These calculated values have been blurred a little, so none is exact

According to approximate HSE06, an O–Cl defect pair (O_i–Cl_O) in monoclinic zirconium dioxide has a charge-state transition level (+/-) referenced to the VBM of 1.97 eV. According to approximate HSE06, Al on Hf's site next to Ta on Hf's site in monoclinic HfO2 in P21/c has an E_bind (neutral defects, > 0 is attractive) of 4.1 eV. According to approximate r2SCAN, As migration by the vacancy mechanism in Si in Fd-3m (diamond-cubic, on Si's site, paired with a vacancy of Si, charge 0, unpaired electrons: 1) has a migration barrier in all three dimensions of 1.11 eV. According to approximate HSE06, a Si–Ge defect pair (Si_C–Ge_Si) in 4H-silicon carbide (remark: Ge_Si–Si_C(0) can rearrange into a lower defect) has an E_bind ((Ge_Si-Si_C)^0 from Ge_Si^0 + Si_C^0, > 0 is attractive) of 0.2 eV. According to approximate HSE06, Ga on Sb's site next to Ga on Sb's site in zinc-blende GaSb in F-43m (remark: at or just beyond a band edge in HSE06) has a charge-state transition level (3-/4-) referenced to the VBM of 0.68 eV. According to approximate HSE06, a vacancy–P defect pair (V_N–P_Si) in beta-silicon nitride (remark: P_Si–v_N can rearrange into a lower defect) has a charge-state transition level (2+/0) referenced to the VBM of 1.67 eV. At the approximate HSE06 level, a vacancy–Fe defect pair (V_Ga–Fe_Ga) in gallium(III) nitride (GaN) shows a donor ionization energy (+/0) of 2.6 eV. According to approximate r2SCAN, interstitial Zn (Zn_i) diffusion in magnesia (MgO) (net charge 0) has a migration barrier in all three dimensions of 1.06 eV. At the approximate HSE06 level, a vacancy–Be defect pair (V_Ga–Be_Ga) in beta-gallium(III) oxide in C2/m, monoclinic (remark: Be_Ga–v_Ga(-4) may not be converged; Be_Ga–v_Ga can rearrange into a lower defect; v_Ga can rearrange into a lower defect) shows an E_bind (n-type limit, E_F = E_c, > 0 is attractive) of -0.43 eV. According to approximate HSE06, C on O's site next to W on Hf's site in HfZrO4 in Pc (an ordered alloy) has an E_bind ((C_O-W_Hf)^- from C_O^2- + W_Hf^+, > 0 is attractive) of 1.67 eV. According to approximate HSE06, He migration by the interstitial mechanism in LiTaO3 in R3c (rhombohedral, charge 0) has a migration barrier in all three dimensions of 1.31 eV. At the approximate HSE06 level, B on Be's site next to Li on Be's site in wurtzite BeO in P63mc shows an E_bind (p-type limit, E_F = E_v, > 0 is attractive) of 0.48 eV.